CdTe(110) with a PdSn4 overlayer | ML-r2SCAN | interface energy: 0.50 J/m²
CdS(000-1) with a Zr2Pd overlayer | ML-r2SCAN | interface energy: -1.12 J/m²
GaN(000-1) with a Tb overlayer | ML-r2SCAN | interface energy: -2.70 J/m²
Ga2AsSb(001) with a MgY overlayer | ML-r2SCAN | interface energy: -1.91 J/m²
4H-SiC(000-1) with a PdSn3 overlayer | ML-r2SCAN | interface energy: 1.56 J/m²
Ta5As4 on AlAs(001) | ML-r2SCAN | interface energy: 1.29 J/m²
AlGaSb2(110) with an Y5Si3 overlayer | ML-r2SCAN | interface energy: -0.35 J/m²
GaN(000-1) with a NiZn overlayer | ML-r2SCAN | interface energy: 1.52 J/m²
LaH2 on SiGe(110) | ML-r2SCAN | interface energy: -0.02 J/m²
AlGaAs2(110) with a ScNiSi overlayer | ML-r2SCAN | interface energy: 0.48 J/m²
InP(001) with a TiGe2 overlayer | ML-r2SCAN | interface energy: 0.77 J/m²
β-Ga2O3(001) with a SrVO3 overlayer | ML-r2SCAN | interface energy: 0.58 J/m²
4H-SiC(0001) with a PtBi overlayer | ML-r2SCAN | interface energy: 0.87 J/m²
ZnSe(001) with a RhGa overlayer | ML-r2SCAN | interface energy: 1.17 J/m²
In2AsP(001) with a CoSn2 overlayer | ML-r2SCAN | interface energy: 0.62 J/m²
InAs(001) with an YPb2 overlayer | ML-r2SCAN | interface energy: -0.37 J/m²
β-Ga2O3(100) with a VNi3 overlayer | ML-r2SCAN | interface energy: 1.12 J/m²
YGa2 on Si(111) | ML-r2SCAN | interface energy: 0.52 J/m²
CdTe(001) with a ScAs overlayer | ML-r2SCAN | interface energy: 0.43 J/m²
4H-SiC(0001) with an Yb3Ge5 overlayer | ML-r2SCAN | interface energy: 2.01 J/m²
Hf2Pd on AlGaSb2(110) | ML-r2SCAN | interface energy: 0.44 J/m²
Be on Ga2AsSb(001) | ML-r2SCAN | interface energy: 1.52 J/m²
CdTe(110) with a HfRh overlayer | ML-r2SCAN | interface energy: 0.42 J/m²
diamond(111) with a V overlayer | ML-r2SCAN | interface energy: 2.10 J/m²